Ce2ThMn2Bi4S13 (P21/c), at 300 K; ML-r2SCAN meta-GGA; volumetric heat capacity at constant volume: 1.63 MJ/(m³ K)
HgBeS2 (Pna21), at 300 K; ML-r2SCAN meta-GGA; volumetric heat capacity at constant volume: 1.83 MJ/(m³ K)